Hf solute in Al at 600 K by ML-r²SCAN => free energy of solute segregation to grain boundaries -0.33 eV
a-SiO2/a-HfO2 heterostructure with a ternary oxide interlayer of 75 cation% Dy and 25 cation% Rb by ML-r²SCAN (remark: a learned potential made the glass; this method failed a lab check; the HfO2 is largely crystalline) => threshold-voltage change (ΔVTH) -0.798 V
HgGa4As4Se (R3m, rhombohedral), Co substituting for Ga by ML-r2SCAN+rVV10 with HSE06 band edges (remark: further charges may be stable) => (0/−) charge transition level above the VBM 0.20 eV
Na2Ca2Ag15 (01-15) (R-3m, rhombohedral) by ML-PBEsol => γ_surf 0.88 J/m2
Sr8Sn8Se7S (Fddd, orthorhombic) by ML-r2SCAN+rVV10 => E_form -1.42 eV atom⁻¹
β-Al0.5In0.5GaO3/β-(Al0.625Ga0.375)2O3 interface, coherently strained to (001)-oriented β-Al0.25In0.25Ga1.5O3 by an ML model of a dielectric-dependent hybrid + SOC (remark: this method failed a lab check) => conduction band offset of β-Al1.25Ga0.75O3 with respect to β-Al0.5In0.5GaO3 1.02 eV
amorphous Si80Ta20 oxynitride with 40% N by an ML model of a learned potential => volumetric mass density 3.83 g cm⁻³
hafnia (C2/m, monoclinic), interstitial Hf, growth conditions most conducive to defect formation by ML-r2SCAN with HSE06 band edges (remark: further charges may be stable) => defect formation energy E^f for a mid-gap Fermi level -1.27 eV
InGaAs (62.5% In)/In0.25Al0.6875Ga0.0625P interface, coherently strained to (001)-oriented GaAs by ML-HSE06 + SOC (remark: this method failed a lab check) => conduction band offset of In0.25Al0.6875Ga0.0625P with respect to In0.625Ga0.375As 0.45 eV
AgZn2GaS4 (I-42m), (001) surface by ML-r²SCAN => γ_surf 0.62 J/m2
aluminum phosphide (F-43m, cubic), Zn substituting for Al by an ML model of the study of a defect (r2SCAN, against HSE06's band edges, with one trapped carrier's self-interaction removed) (remark: further charges may be stable) => defect formation energy (DFE) with EF at the center of the band gap, under defect-favoring growth conditions 0.46 eV
Mg2AgAu4Zn (P4/mmm) by ML-r²SCAN => E_form -0.38 eV atom⁻¹
La6MoO12 (P-43n, cubic) by ML-r²SCAN => κL (avg., isotopically pure, 300 K, r2SCAN-BTE) 2.94 W/mK
Pd5B2(100) on a K3OI(110) substrate by ML-r2SCAN+rVV10 with HSE06 band edges (remark: this method failed a lab check) => Ec − EF at the interface 1.54 eV
In9AgPt2Rh6 (Fmmm, orthorhombic) by ML-r²SCAN => E_form -0.42 eV atom⁻¹
YSc3Zr2O6 (C2/m, monoclinic) by ML-r²SCAN => ωp 3.00 eV